Values estimated by a neural network for possibly hypothetical materials (not calculations):

the interface of β-AlGaO3 with β-Al0.75In0.5Ga0.75O3 (substrate: β-Ga2O3(−201)) was studied in an ML model of a dielectric-dependent hybrid + spin-orbit coupling (remark: this method failed a lab check), where its hole barrier from β-AlGaO3 into β-Al0.75In0.5Ga0.75O3 equals -0.48 eV.
Within an ML model of a dielectric-dependent hybrid + spin-orbit coupling, the interface of β-Al0.75Ga1.25O3 with β-In0.25Ga1.75O3 (substrate: β-Al0.5Ga1.5O3(010)) (remark: this method failed a lab check) is found to have a hole barrier from β-Al0.75Ga1.25O3 into β-In0.25Ga1.75O3 of 0.03 eV.
Within an ML model of a dielectric-dependent hybrid + spin-orbit coupling, BaSnO3/La0.5Bi0.5InO3 on La0.5Bi0.5In0.5Lu0.5O3(001) (remark: this method failed a lab check) is found to have a hole barrier from BaSnO3 into La0.5Bi0.5InO3 of -1.10 eV.
the interface of AgTaO3 with KNb0.5Sb0.5O3 (substrate: YAl0.5Sc0.5O3(001)) was studied in an ML model of a dielectric-dependent hybrid + spin-orbit coupling (remark: this method failed a lab check), where its hole barrier from AgTaO3 into KNb0.5Sb0.5O3 equals 1.17 eV.
the interface of KTa0.25Nb0.75O3 with Ba0.5Sr0.5Hf0.25Ti0.75O3 (substrate: SrHf0.25Ti0.75O3(001)) was studied in an ML model of a dielectric-dependent hybrid + spin-orbit coupling (remark: this method failed a lab check), where its hole barrier from KTa0.25Nb0.75O3 into Ba0.5Sr0.5Hf0.25Ti0.75O3 equals -0.10 eV.
Within an ML model of a dielectric-dependent hybrid + spin-orbit coupling, the interface of β-Al1.25In0.5Ga0.25O3 with β-Al0.75Ga1.25O3 (substrate: β-Ga2O3(001)) (remark: this method failed a lab check) is found to have a hole barrier from β-Al1.25In0.5Ga0.25O3 into β-Al0.75Ga1.25O3 of -0.05 eV.
the interface of AgNbO3 with SrHfO3 (substrate: LaScO3(001)) was studied in an ML model of a dielectric-dependent hybrid + spin-orbit coupling (remark: this method failed a lab check), where its hole barrier from AgNbO3 into SrHfO3 equals 1.26 eV.
Within an ML model of a dielectric-dependent hybrid + spin-orbit coupling, the interface of Sr0.5Pb0.5Ti0.25Ge0.75O3 with SrHf0.25Ti0.75O3 (substrate: SrZrO3(001)) (remark: this method failed a lab check) is found to have a hole barrier from Sr0.5Pb0.5Ti0.25Ge0.75O3 into SrHf0.25Ti0.75O3 of 0.53 eV.
Within an ML model of a dielectric-dependent hybrid + spin-orbit coupling, BaHf0.25Ti0.75O3/SrSnO3 on LaScO3(001) (remark: this method failed a lab check) is found to have a hole barrier from BaHf0.25Ti0.75O3 into SrSnO3 of 0.73 eV.
Within an ML model of a dielectric-dependent hybrid + spin-orbit coupling, the interface of SrSn0.75Ti0.25O3 with LaAl0.5In0.5O3 (substrate: K0.5Ag0.5Ta0.25Nb0.75O3(001)) (remark: this method failed a lab check) is found to have a hole barrier from SrSn0.75Ti0.25O3 into LaAl0.5In0.5O3 of -0.31 eV.
the interface of PbGeO3 with LaAlO3 (substrate: SrTiO3(001)) was studied in an ML model of a dielectric-dependent hybrid + spin-orbit coupling (remark: this method failed a lab check), where its hole barrier from PbGeO3 into LaAlO3 equals 0.76 eV.
β-Al0.5Ga1.5O3/β-Al0.25In0.25Ga1.5O3 on β-In0.5Ga1.5O3(010) was studied in an ML model of a dielectric-dependent hybrid + spin-orbit coupling (remark: this method failed a lab check), where its hole barrier from β-Al0.5Ga1.5O3 into β-Al0.25In0.25Ga1.5O3 equals 0.08 eV.
the interface of LaInO3 with LaYO3 (substrate: KNbO3(001)) was studied in an ML model of a dielectric-dependent hybrid + spin-orbit coupling (remark: this method failed a lab check), where its hole barrier from LaInO3 into LaYO3 equals 0.22 eV.
Within an ML model of a dielectric-dependent hybrid + spin-orbit coupling, the interface of β-In0.5Ga1.5O3 with β-Al0.75In0.5Ga0.75O3 (substrate: β-In0.5Ga1.5O3(010)) (remark: this method failed a lab check) is found to have a hole barrier from β-In0.5Ga1.5O3 into β-Al0.75In0.5Ga0.75O3 of 0.00 eV.
the interface of NaTa0.25Sb0.75O3 with Ba0.5Sr0.5Zr0.75Sn0.25O3 (substrate: K0.5Na0.5NbO3(001)) was studied in an ML model of a dielectric-dependent hybrid + spin-orbit coupling (remark: this method failed a lab check), where its hole barrier from NaTa0.25Sb0.75O3 into Ba0.5Sr0.5Zr0.75Sn0.25O3 equals -0.20 eV.
Within an ML model of a dielectric-dependent hybrid + spin-orbit coupling, the interface of LaAlO3 with LaAl0.25Ga0.75O3 (substrate: BaZr0.25Ti0.75O3(001)) (remark: this method failed a lab check) is found to have a hole barrier from LaAlO3 into LaAl0.25Ga0.75O3 of 0.04 eV.
the interface of β-In0.25Ga1.75O3 with β-Al0.75Ga1.25O3 (substrate: β-Al0.25Ga1.75O3(001)) was studied in an ML model of a dielectric-dependent hybrid + spin-orbit coupling (remark: this method failed a lab check), where its hole barrier from β-In0.25Ga1.75O3 into β-Al0.75Ga1.25O3 equals 0.06 eV.
the interface of LaGaO3 with NaTa0.5Sb0.5O3 (substrate: LaAl0.75Lu0.25O3(001)) was studied in an ML model of a dielectric-dependent hybrid + spin-orbit coupling (remark: this method failed a lab check), where its hole barrier from LaGaO3 into NaTa0.5Sb0.5O3 equals 0.55 eV.
the interface of AgTaO3 with KTaO3 (substrate: LaGaO3(001)) was studied in an ML model of a dielectric-dependent hybrid + spin-orbit coupling (remark: this method failed a lab check), where its hole barrier from AgTaO3 into KTaO3 equals 0.83 eV.
the interface of SrTiO3 with PbZr0.5Sn0.5O3 (substrate: SrTiO3(001)) was studied in an ML model of a dielectric-dependent hybrid + spin-orbit coupling (remark: this method failed a lab check), where its hole barrier from SrTiO3 into PbZr0.5Sn0.5O3 equals -0.47 eV.
Within an ML model of a dielectric-dependent hybrid + spin-orbit coupling, the interface of K0.5Ag0.5NbO3 with NaSbO3 (substrate: CaTiO3(001)) (remark: this method failed a lab check) is found to have a hole barrier from K0.5Ag0.5NbO3 into NaSbO3 of 1.71 eV.
Within an ML model of a dielectric-dependent hybrid + spin-orbit coupling, KNbO3/LaAlO3 on SrTiO3(001) (remark: this method failed a lab check) is found to have a hole barrier from KNbO3 into LaAlO3 of -0.03 eV.
Within an ML model of a dielectric-dependent hybrid + spin-orbit coupling, the interface of Y0.5Bi0.5ScO3 with K0.5Ag0.5SbO3 (substrate: Ba0.5Sr0.5Zr0.25Sn0.75O3(001)) (remark: this method failed a lab check) is found to have a hole barrier from Y0.5Bi0.5ScO3 into K0.5Ag0.5SbO3 of 0.33 eV.
Within an ML model of a dielectric-dependent hybrid + spin-orbit coupling, the interface of β-Al1.5In0.5O3 with β-Al0.25In0.25Ga1.5O3 (substrate: β-AlIn0.25Ga0.75O3(001)) (remark: this method failed a lab check) is found to have a hole barrier from β-Al1.5In0.5O3 into β-Al0.25In0.25Ga1.5O3 of -0.28 eV.